## BaY2Hf4S12 (C2/m)
ML-r²SCAN+rVV10 results
predicted min. direct gap: 2.32 eV

## Cr2La7RbSb2O22 (P-1, triclinic)
ML-HSE results
predicted min. direct gap: 3.37 eV

## C12H12N2O2S2 (P21/c)
ML-HSE results
predicted min. direct gap: 4.03 eV

## HfBeN2 (P3m1, trigonal)
ML-HSE results
predicted min. direct gap: 4.13 eV

## Ca2MgLa6O12 (R-3)
ML-HSE results
predicted min. direct gap: 5.10 eV

## SrMgAg2F6 (C2/m, monoclinic)
ML-r²SCAN results
predicted min. direct gap: 2.72 eV

## KCaSiSe4 (P21)
ML-HSE results
predicted min. direct gap: 2.37 eV

## PtCuKSe3 (Cmcm, orthorhombic)
ML-HSE results
predicted min. direct gap: 0.96 eV

## AlNa21CsCl7F18 (P-1, triclinic)
ML-HSE results
predicted min. direct gap: 6.61 eV

## AlZnSiN3 (I-42d, tetragonal)
ML-r²SCAN results
predicted min. direct gap: 4.08 eV

## MgZn3O4 (I-42m)
ML-HSE results
predicted min. direct gap: 3.11 eV

## LaSiFeO5 (P21/c)
ML-HSE results
predicted min. direct gap: 3.97 eV

## Al2NaO2N (P6_3/mmc, hexagonal)
ML-GGA-PBEsol results
predicted min. direct gap: 3.62 eV

## MnBe2Cs3Cl9 (P4/mmm, tetragonal)
ML-HSE results
predicted min. direct gap: 5.52 eV

## Zr2CO6 (P-1, triclinic)
ML-r²SCAN+rVV10 results
predicted min. direct gap: 4.03 eV

## beryllium hydride (BeH2) (Pnma, orthorhombic)
ML-r²SCAN results
predicted min. direct gap: 5.74 eV

## TaMg3Se3S (R3m, rhombohedral)
ML-HSE results
predicted min. direct gap: 1.20 eV

## rubidium perbromate (RbBrO4) (Pnma, orthorhombic)
ML-r²SCAN results
predicted min. direct gap: 4.46 eV

## CaSr2Cs3Br9 (P2_1/m, monoclinic)
ML-r²SCAN+rVV10 results
predicted min. direct gap: 5.09 eV

## C23H15NO (P-1)
ML-r²SCAN+rVV10 results
predicted min. direct gap: 1.98 eV

## Ca7Sr17O24 (Pnn2)
ML-HSE results
predicted min. direct gap: 4.37 eV

## Zr5Te4W6O40 (P6_3/mmc, hexagonal)
ML-HSE results
predicted min. direct gap: 4.51 eV

## GaAcO3 (Pnma, orthorhombic)
ML-r²SCAN results
predicted min. direct gap: 4.17 eV

## La8Al12Ge5O40 (C2/m)
ML-GW (G0W0 from r²SCAN) results
predicted min. direct gap: 6.77 eV

## MoAcLa2O6Br3 (P2_1/m, monoclinic)
ML-r²SCAN+rVV10 results
predicted min. direct gap: 2.49 eV

## ThZrMn2Fe2O8 (P3m1)
ML-r²SCAN results
predicted min. direct gap: 1.10 eV

## C32H30Ag2N4O8 (P-1, triclinic)
ML-HSE results
predicted min. direct gap: 3.29 eV

## Ca2VAsO6 (P-42m)
ML-HSE results
predicted min. direct gap: 3.90 eV

## Er(OH)Se (P-1)
ML-HSE results
remark: 4f levels left out
predicted min. direct gap: 3.42 eV

## SnNiVO9Co2 (Pnma, orthorhombic)
ML-HSE results
predicted min. direct gap: 1.57 eV

## Ge2ReO6 (P-31m)
ML-HSE results
predicted min. direct gap: 2.59 eV

## Ti3NbTaO11 (P21/m)
ML-HSE results
predicted min. direct gap: 3.88 eV